- wurtzite-stannite Cu$_2$HgSe$_4$Si, substitutional Mg on the Cu site (Mg$_{Cu}$): ML-DD-RSH-CAM (remark: further charges may be stable) transition level above valence band (+1/0) 1.4 eV
- AgAs$_2$Cu$_2$Hf (P3m1): ML-PBEsol predicted band gap 0.0 eV
- S$_8$SmV$_4$ (P6$_3$/mmc), (0001) surface plane: ML-RPBE adsorption energy of O by RPBE 0.2 eV
- amorphous Sn58Ga29In13 oxide: ML-r2SCAN+rVV10 (remark: a learned potential made the glass) formation energy -1.8 eV/atom
- Ca2Mg2Ni15 (R-3m): ML-r2SCAN formation energy -0.1 eV/atom
- Ge (110) contacted by Ni$_2$In: ML-r2SCAN with HSE06 band edges (remark: this method failed a lab check) electron barrier 0.6 eV
- Y3ScS6 (R-3): ML-r2SCAN+rVV10 shear modulus 27 GPa
- Au$_3$Bi$_4$Sm$_3$ (I-43d), substitutional Zr on the Sm site (Zr$_{Sm}$): ML-HSE06 (remark: further charges may be stable; 4f levels left out) transition level above valence band (+1/0) 0.7 eV
- YSiPN4 (I-4): ML-r2SCAN predicted band gap 4.3 eV
- Sc5SiSb4 (Cmcm): ML-r2SCAN bulk modulus 71 GPa
- CuGePt$_2$ (I4/mmm): ML-r2SCAN predicted band gap 0.0 eV
- InAlAs$_2$ (110) contacted by AgZn: ML-r2SCAN interface energy 0.7 J/m²